Estimates, from a fitted model

# ML-estimated atomic volume [Å³ per atom]; ML-estimated formation enthalpy [eV/atom]; ML-estimated highest Γ-point phonon frequency [THz]
YbTaS4: 22, -1.5, 11.9
MnCuMo2O8: 13.7, -1.8, 27.7
Cs3KSb7BrF24: 19.3, -2.5, 16.3
Rb6Ni5F6: 22, -1.7, 11.2
NaMnAsS4: 23, -0.68, 12.9
KTb2Ag3S5: 23, -1.4, 9.28
Cs2OAg2Se4: 30, -0.69, 14.4
TaRb7Se6O24: 17.7, -1.5, 28.3
LiC6Cl5O (C2/c): 17.5, -0.38, 52.8
Rb5Eu2Sn4O13F: 16.6, -2.4, 21.2
LaHfF7: 15.7, -4.2, 18.1
InGaMgS4: 22, -1.1, 12.1
GeIn2V3: 16.5, -0.17, 9.22
Mg3SeO6: 10.8, -2.3, 25.4
YbV5O14: 13.6, -2.6, 31.5
KEuSi2O6: 14.2, -3.2, 31.1